Estimated by a model fitted to DFT

Task: estimate the ML-r²SCAN+rVV10 result for P4/mmm TiAl(110) on P-4m2 AlInP2(112) [zincblende (110)] (remark: this method failed a lab check: work of separation).
Answer: work of separation 1.88 J/m²

Q: What does ML-r²SCAN+rVV10 give for Co2FeAl(110) deposited on Mo(111)?
A: The work of separation is 4.12 J/m².

Task: estimate the ML-r²SCAN+rVV10 result for Cmcm YSi(010) on Cmc21 ZrGeTe4(010) (remark: this method failed a lab check: work of separation).
Answer: work of separation 1.21 J/m²

Q: What does ML-r²SCAN+rVV10 give for Fd-3m Lu2Ti2O7(100) on P41212 SiO2(001)?
A: The work of separation is 2.34 J/m².

Task: estimate the ML-r²SCAN+rVV10 result for TbTe(100) deposited on rhombohedral GeTe(11-20) (remark: this method failed a lab check: work of separation).
Answer: work of separation 0.81 J/m²

Task: estimate the ML-r²SCAN+rVV10 result for SrAg5(10-10) deposited on MgB4(001) (remark: this method failed a lab check: work of separation).
Answer: work of separation 2.71 J/m²

Q: What does ML-r²SCAN+rVV10 give for Pm-3m MgPd(100) on Pm-3m FeCo(110)?
A: The work of separation is 3.05 J/m².

Task: estimate the ML-r²SCAN+rVV10 result for ZrTe2(0001) deposited on YNi2(111).
Answer: work of separation 1.88 J/m²

Task: estimate the ML-r²SCAN+rVV10 result for RbH(110) deposited on AlAs(110).
Answer: work of separation 1.22 J/m²

Task: estimate the ML-r²SCAN+rVV10 result for bcc W(100) deposited on Hf(0001).
Answer: work of separation 5.52 J/m²

Q: What does ML-r²SCAN+rVV10 give for V2AlC(0001) deposited on TiAl3(101)?
A: The work of separation is 4.21 J/m².

Task: estimate the ML-r²SCAN+rVV10 result for Na(110) on a TiO2(110) (rutile structure) substrate (remark: this method failed a lab check: a work of adhesion's change between two substrates).
Answer: work of separation 1.61 J/m²

Q: What does ML-r²SCAN+rVV10 give for ScSi(010) deposited on Hf3Ge2(110)?
A: The work of separation is 2.75 J/m².

Q: What does ML-r²SCAN+rVV10 give for MgAu(110) deposited on Nb2C(100)?
A: The work of separation is 2.44 J/m².

Q: What does ML-r²SCAN+rVV10 give for Na3OCl(100) deposited on HfSiO4(100)?
A: The work of separation is 1.21 J/m².

Task: estimate the ML-r²SCAN+rVV10 result for TiSb2(112) deposited on Ta3AlC2(0001).
Answer: work of separation 3.53 J/m²